Crystal & Symmetry & System & Functional & Remark & Result \\
\hline
ZnTiO₃(0001)–Sr(001) interface & - & - & ML-r2SCAN+rVV10 with HSE06 band edges & - & electron barrier 0.6 eV \\
amorphous SiO₂/HfO₂ interface modified by an oxide layer of 50 at.% Eu and 50 at.% P on a cation basis & - & - & ML-r²SCAN & a learned potential made the glass; this method failed a lab check; the HfO2 is largely crystalline & threshold shift -0.41 V \\
a-GeSbTeSe (atomic ratio Ge:Sb:Te:Se = 55:17:12:16) & - & - & ML-r2SCAN+rVV10 & a learned potential made the glass & formation energy 0.1 eV/atom \\
cubic MgAl₂O₄(111) covered by rhombohedral Sr₃V₂O₈(0001) & - & - & ML-r2SCAN+rVV10 & this method failed a lab check & work of separation 2.8 J/m² \\
cubic AgI(110) covered by cubic NbRh₃(100) & - & - & ML-r2SCAN+rVV10 & this method failed a lab check & work of separation 1.8 J/m² \\
BeSiTa₂Te & P6̄m2 & - & ML-r2SCAN+rVV10 & - & formation energy -0.3 eV/atom \\
GaPd₄Sb₃Sc₂ & P4̄m2 & - & ML-r²SCAN & - & bulk modulus 111 GPa \\
C10H11NTe & P-1 & - & ML-r2SCAN+rVV10 & - & hole mass 4 m_e \\
AsB₂BaMgO₇ & Pna2₁ & - & ML-HSE06 & - & predicted band gap 4.0 eV \\
BaCeSe2Cl3F10 & P21 & - & ML-r2SCAN+rVV10 & - & formation energy -2.6 eV/atom \\
amorphous Al75O25 at 2.581 g/cm³ & - & - & ML-r2SCAN+rVV10 & a learned potential made the glass & Young's modulus 137 GPa \\
MgS0.125Se0.625Te0.25/In0.75Al0.25P on InP(110) & - & - & ML-HSE06 + SOC & this method failed a lab check & electron barrier from the first layer into the second -0.5 eV \\
zircon-type hafnium silicate & - & N_O & ML-r2SCAN with HSE06 band edges & further charges may be stable & transition level above valence band (0/-1) 2.6 eV \\
ZrSe2I2 & C2/m & (110) surface & ML-r2SCAN+rVV10 & - & ionization energy 5.7 eV \\
Sr₀.₅Pb₀.₅SnO₃/CaHfO₃ heterostructure on a (001) K₀.₅Na₀.₅NbO₃ substrate & - & - & an ML model of a dielectric-dependent hybrid + SOC & this method failed a lab check & electron barrier from the first layer into the second 2.4 eV \\
Al₄Co₁₀K₃P₆Rb₂ & Pm3̄m & - & ML-r²SCAN & - & plasma frequency 2.2 eV \\